Rough figures, taken from calculations and perturbed at random.

The approximate HSE06 hybrid DFT prediction for the metastable (4+/3+) thermodynamic transition level below the conduction band edge of the C–C complex (C(O)–C(O)) in monoclinic Ga2O3 (remark: C_O–C_O(+4) may not be converged; the host may rearrange around C_O–C_O(+4)) is about 2.03 eV.
In approximate r²SCAN+rVV10 with HSE06 band edges, the valence band offset of AgAuF4 with respect to HfSe2 associated with I4/mcm AgAuF4(110) on P-3m1 HfSe2(0001) is about -1.20 eV.
Applied to C on Si's site next to interstitial O in beta-Si3N4 (P63/m) (remark: C_Si–O_i(0) can rearrange into a lower defect; C_Si–O_i can rearrange into a lower defect), approximate HSE06 hybrid DFT gives the metastable (0/−) thermodynamic transition level above the valence band edge as about 2.59 eV.
Note on a (10-11) grain boundary in Ru with interstitial C at site 3 and substitutional C at the loose site (2-fold supercell): mean segregation energy ΔE_seg per point defect with approximate r²SCAN (VASP, on a learned potential's structure, cutoff ev: 450, mesh ang: 32, semicore: True) is 0.2 eV.
